# Properties predicted by machine learning for possibly hypothetical materials (not calculations)

According to ML-DFT (r2SCAN), the (001) surface of PbSiSe in P4/nmm has an adsorption energy of H by r2SCAN of 0.95 eV.